# Estimates from a network trained on simulations (not first-principles results)

Formula, Symmetry, System, Method, Remark, (+1/0) CTL above the VBM [eV]
GeSiAs2, R3m, Si on Ge's site, ML-DD-RSH-CAM, further charges may be stable, 0.0
GaScS3, #9, phosphorus incorporated on the sulfur sublattice, ML-HSE06, further charges may be stable, 0.8
tricalcium tungstate, #148, fluorine incorporated on the oxygen sublattice, ML-r2SCAN with HSE06 band edges, further charges may be stable, 3.8
lanthanum indate, #185, chlorine incorporated on the oxygen sublattice, ML-r2SCAN with HSE06 band edges, further charges may be stable, 3.5
magnesium chromate, #63, native oxygen interstitial, ML-HSE06, further charges may be stable, 1.3
ordered Mg0.25Cd0.75S, #121, sulfur-on-cadmium antisite defect, ML-r2SCAN with HSE06 band edges, further charges may be stable, 0.9
Zr6As2P4O27, #2, native phosphorus interstitial, ML-HSE06, further charges may be stable, 3.9
Ga2ZnGeN4, #121, oxygen incorporated on the nitrogen sublattice, ML-HSE06, further charges may be stable, 3.0
KPrO2, P21/c, O vacancy, ML-DD-RSH-CAM, further charges may be stable; 4f levels left out, 4.9
SnAg2BaSe4, #152, tin vacancy, ML-r2SCAN with HSE06 band edges, further charges may be stable, 0.4
CrBe4N4, #186, cobalt incorporated on the chromium sublattice, ML-HSE06, further charges may be stable, 0.2
Ti2HgCaO6, #63, native oxygen interstitial, ML-r2SCAN with HSE06 band edges, further charges may be stable, 1.0
Al2Si2O7, #15, neodymium incorporated on the aluminum sublattice, ML-r2SCAN with HSE06 band edges, further charges may be stable; 4f levels left out, 1.3
CuLa3SiSe7, #173, zirconium incorporated on the lanthanum sublattice, ML-r2SCAN+rVV10 with HSE06 band edges, further charges may be stable, 1.7
In3CuP2Te2, #115, chromium incorporated on the copper sublattice, ML-r2SCAN+rVV10 with HSE06 band edges, further charges may be stable, 0.5
aluminium niobate, #12, silicon incorporated on the aluminum sublattice, ML-r2SCAN with HSE06 band edges, further charges may be stable, 4.5
NbLaNaKO5, #129, chromium incorporated on the lanthanum sublattice, ML-r2SCAN with HSE06 band edges, further charges may be stable, 2.0
SrIn2P2, P63/mmc, Se on P's site, ML-DD-RSH-CAM, further charges may be stable, 1.0
InCdPSe, #160, tin incorporated on the indium sublattice, ML-r2SCAN+rVV10 with HSE06 band edges, further charges may be stable, 1.3
thallium pentaphosphide, #26, native phosphorus interstitial, ML-r2SCAN+rVV10 with HSE06 band edges, further charges may be stable, 1.0
silicon disulfide, #122, oxygen incorporated on the sulfur sublattice, ML-r2SCAN with HSE06 band edges, further charges may be stable, 0.1
GaAs, P63mc, O on As's site, ML-r2SCAN with HSE06 band edges, further charges may be stable, 0.7
InBaP, #156, indium-on-phosphorus antisite defect, ML-r2SCAN with HSE06 band edges, further charges may be stable, 0.1
RuNa3O5, #152, native sodium interstitial, ML-DD-RSH-CAM, further charges may be stable, 3.0